{"compound": "Y4N2Te3", "space_group": "Pnnm, no. 58", "system": "Bi substitutional on N, growth conditions most conducive to defect formation", "method": "ML-r²SCAN with HSE06 band edges", "remark": "further charges may be stable", "formation energy with the Fermi level at midgap [eV]": 2.55}
{"compound": "Ba4MgSi2N6", "space_group": "Fddd, no. 70", "system": "K substitutional on Ba, growth conditions most conducive to defect formation", "method": "ML-r²SCAN with HSE06 band edges", "remark": "further charges may be stable", "formation energy with the Fermi level at midgap [eV]": 0.90}
{"compound": "Ba3Al2N4", "space_group": "C2/c", "system": "N on Al's site, in the growth that favours it most", "method": "ML-r²SCAN with HSE06 band edges", "remark": "further charges may be stable", "formation energy with the Fermi level at midgap [eV]": 4.06}
{"compound": "Y6WO12", "space_group": "R-3", "system": "Y vacancy, in the growth that favours it most", "method": "ML-r²SCAN with HSE06 band edges", "remark": "further charges may be stable", "formation energy with the Fermi level at midgap [eV]": 3.52}
{"compound": "TiS3", "space_group": "P2_1/m, no. 11", "system": "P substitutional on S, growth conditions most conducive to defect formation", "method": "ML-r²SCAN+rVV10 with HSE06 band edges", "remark": "further charges may be stable", "formation energy with the Fermi level at midgap [eV]": 2.01}
{"compound": "BiTaO4", "space_group": "Pnna, no. 52", "system": "interstitial Fe", "method": "an ML model of the study of a defect (r²SCAN, against HSE06's band edges)", "remark": "further charges may be stable", "formation energy of the defect with the Fermi level at mid-gap, under growth conditions that favour it [eV]": 0.39}
{"compound": "YCu3Sc2S6", "space_group": "P31m, no. 157", "system": "interstitial S", "method": "an ML model of the study of a defect (r²SCAN+rVV10, against HSE06's band edges)", "remark": "further charges may be stable", "formation energy of the defect with the Fermi level at mid-gap, under growth conditions that favour it [eV]": 1.79}
{"compound": "GaAlO3", "space_group": "R32", "system": "Cr on Ga's site, in the growth that favours it most", "method": "ML-r²SCAN with HSE06 band edges", "remark": "further charges may be stable", "formation energy with the Fermi level at midgap [eV]": 0.00}
{"compound": "Y2Se3", "space_group": "Fddd", "system": "O on Se's site, in the growth that favours it most", "method": "ML-r²SCAN+rVV10 with HSE06 band edges", "remark": "further charges may be stable", "formation energy with the Fermi level at midgap [eV]": 1.11}
{"compound": "GaSb", "space_group": "F-43m, no. 216", "system": "missing Sb atom, growth conditions most conducive to defect formation", "method": "ML-r²SCAN+rVV10 with HSE06 band edges", "remark": "further charges may be stable", "formation energy with the Fermi level at midgap [eV]": 2.61}
{"compound": "CdSe", "space_group": "P63mc", "system": "Cd on Se's site, in the growth that favours it most", "method": "ML-r²SCAN+rVV10 with HSE06 band edges", "remark": "further charges may be stable", "formation energy with the Fermi level at midgap [eV]": 1.31}
{"compound": "LuNbO4", "space_group": "I4_1/a, no. 88", "system": "N substitutional on O, growth conditions most conducive to defect formation", "method": "ML-r²SCAN with HSE06 band edges", "remark": "further charges may be stable", "formation energy with the Fermi level at midgap [eV]": 1.85}
{"compound": "ordered Cd0.8Mg0.2S", "space_group": "R3m, no. 160", "system": "Li substitutional on Cd, growth conditions most conducive to defect formation", "method": "ML-r²SCAN with HSE06 band edges", "remark": "further charges may be stable", "formation energy with the Fermi level at midgap [eV]": 0.33}
{"compound": "Na3BO3", "space_group": "P21/c", "system": "interstitial O, in the growth that favours it most", "method": "ML-r²SCAN with HSE06 band edges", "remark": "further charges may be stable", "formation energy with the Fermi level at midgap [eV]": 1.56}
{"compound": "ScNbO4", "space_group": "P2/c, no. 13", "system": "Au substitutional on O, growth conditions most conducive to defect formation", "method": "ML-r²SCAN with HSE06 band edges", "remark": "further charges may be stable", "formation energy with the Fermi level at midgap [eV]": 3.37}
{"compound": "SrMg2P2", "space_group": "P-3m1, no. 164", "system": "Fe substitutional on Mg, growth conditions most conducive to defect formation", "method": "ML-r²SCAN with HSE06 band edges", "remark": "further charges may be stable", "formation energy with the Fermi level at midgap [eV]": 0.92}
{"compound": "FeGaS3", "space_group": "R3c, no. 161", "system": "interstitial H", "method": "an ML model of the study of a defect (r²SCAN, against HSE06's band edges)", "remark": "further charges may be stable", "formation energy of the defect with the Fermi level at mid-gap, under growth conditions that favour it [eV]": 0.87}
{"compound": "Ca7SnN6", "space_group": "Fmmm, no. 69", "system": "Mg substitutional on Ca", "method": "an ML model of the study of a defect (r²SCAN, against HSE06's band edges, with one trapped carrier's self-interaction removed)", "remark": "further charges may be stable", "formation energy of the defect with the Fermi level at mid-gap, under growth conditions that favour it [eV]": 0.53}
{"compound": "TbErAg2Se4", "space_group": "Cmm2, no. 35", "system": "Er-on-Tb antisite, growth conditions most conducive to defect formation", "method": "ML-r²SCAN with HSE06 band edges", "remark": "further charges may be stable", "formation energy with the Fermi level at midgap [eV]": 0.01}
{"compound": "ordered CdTe0.25S0.75", "space_group": "Pmn2_1, no. 31", "system": "In substitutional on Cd", "method": "an ML model of the study of a defect (r²SCAN+rVV10, against HSE06's band edges)", "remark": "further charges may be stable", "formation energy of the defect with the Fermi level at mid-gap, under growth conditions that favour it [eV]": -0.40}
{"compound": "keutschite (AgCu2AsS4)", "system": "Sr substitutional on Ag, growth conditions most conducive to defect formation", "method": "ML-r²SCAN with HSE06 band edges", "remark": "further charges may be stable", "formation energy with the Fermi level at midgap [eV]": 1.62}
{"compound": "CdZn4Te4Se", "space_group": "Imm2, no. 44", "system": "W substitutional on Zn, growth conditions most conducive to defect formation", "method": "ML-r²SCAN+rVV10 with HSE06 band edges", "remark": "further charges may be stable", "formation energy with the Fermi level at midgap [eV]": 3.42}
{"compound": "B4C", "space_group": "Cm, no. 8", "system": "interstitial Au", "method": "an ML model of the study of a defect (r²SCAN, against HSE06's band edges)", "remark": "further charges may be stable", "formation energy of the defect with the Fermi level at mid-gap, under growth conditions that favour it [eV]": 8.63}
{"compound": "ZnSnF6", "space_group": "R-3, no. 148", "system": "S substitutional on F, growth conditions most conducive to defect formation", "method": "ML-r²SCAN with HSE06 band edges", "remark": "further charges may be stable", "formation energy with the Fermi level at midgap [eV]": 2.20}